Estimated by a model fitted to DFT

zinc-blende ZnSe (space group F-43m), Be on Zn's site next to interstitial Ni / ML-predicted HSE06 (remark: shallow levels aren't counted) / transition level ε(0/+1) measured down from the CBM: 1.4 eV
4H-CSi, C–Sn defect pair (C_i–Sn_Si) / ML-HSE06 (remark: shallow levels aren't counted) / transition level ε(-1/0) measured down from the CBM: 0.71 eV
GaN, Li–Hf defect pair (Li_Ga–Hf_Ga) / ML-HSE06 (remark: shallow levels aren't counted) / transition level ε(-1/0) measured down from the CBM: 2.47 eV
m-HfO2, In–Be defect pair (In_Hf–Be_Hf) / surrogate HSE06 (remark: shallow levels aren't counted) / transition level ε(-1/0) measured down from the CBM: 4.69 eV
corundum (Al2O3), Ni–Fe defect pair (Ni_i–Fe_Al) / ML-HSE06 (remark: shallow levels aren't counted) / transition level ε(-2/-1) measured down from the CBM: 0.82 eV
C (space group Fd-3m), Be on C's site next to interstitial Cu / estimated HSE06 (remark: shallow levels aren't counted) / transition level ε(-1/0) measured down from the CBM: 3.77 eV